A fitted model's guesses for known or invented materials.

## Zr2Si on top of 3C-SiC(110)
ML-r²SCAN results
areal energy density of the interface: 2.09 J m⁻²

## Hf2Pd on top of InGaAs2(001)
ML-r²SCAN results
areal energy density of the interface: 0.10 J m⁻²

## Ti5Si3 on top of GaN(000-1)
ML-r²SCAN results
areal energy density of the interface: 0.45 J m⁻²

## NbZn3 on top of AlSb(001)
ML-r²SCAN results
areal energy density of the interface: 1.02 J m⁻²

## VSi2 on top of AlGaN2(0001)
ML-r²SCAN results
areal energy density of the interface: 1.90 J m⁻²

## Y5Si3 on top of diamond(110)
ML-r²SCAN results
areal energy density of the interface: 3.65 J m⁻²

## NbAl3 on top of AlAs(110)
ML-r²SCAN results
areal energy density of the interface: 1.45 J m⁻²

## Ti3AlC2 on top of ZnO(0001)
ML-r²SCAN results
areal energy density of the interface: -4.79 J m⁻²

## RhBi on α-Ga2O3(0001)
ML-r²SCAN results
areal energy density of the interface: 1.33 J m⁻²

## Mo on top of 6H-SiC(0001)
ML-r²SCAN results
areal energy density of the interface: 1.85 J m⁻²

## NiSb2 on top of O-terminated diamond(110)
ML-r²SCAN results
areal energy density of the interface: 1.43 J m⁻²

## Pt2Sn3 on top of InP(110)
ML-r²SCAN results
areal energy density of the interface: 0.71 J m⁻²

## NbB2 on InGaAs2(110)
ML-r²SCAN results
areal energy density of the interface: 1.32 J m⁻²

## VSi2 on top of H-terminated diamond(100)
ML-r²SCAN results
areal energy density of the interface: 2.35 J m⁻²

## Ti2AlC on top of AlGaN2(10-10)
ML-r²SCAN results
areal energy density of the interface: -1.28 J m⁻²

## YB12 on top of O-terminated diamond(100)
ML-r²SCAN results
areal energy density of the interface: -3.54 J m⁻²

## α-FeSi2 on Cd2SeTe(001)
ML-r²SCAN results
areal energy density of the interface: 1.77 J m⁻²

## RhSi on top of CdZnTe2(110)
ML-r²SCAN results
areal energy density of the interface: 1.28 J m⁻²

## ZrRu on top of Si(111), with interfacial H
ML-r²SCAN results
areal energy density of the interface: 0.42 J m⁻²

## Cr3Si on ZnS(001)
ML-r²SCAN results
areal energy density of the interface: 1.95 J m⁻²

## Rh2Sn on CdZnTe2(110)
ML-r²SCAN results
areal energy density of the interface: 0.76 J m⁻²

## NiAl on AlP(110)
ML-r²SCAN results
areal energy density of the interface: 1.43 J m⁻²

## Nb4N5 on top of Si(100), with interfacial B
ML-r²SCAN results
areal energy density of the interface: 1.47 J m⁻²

## HfH2 on top of diamond(111)
ML-r²SCAN results
areal energy density of the interface: 2.87 J m⁻²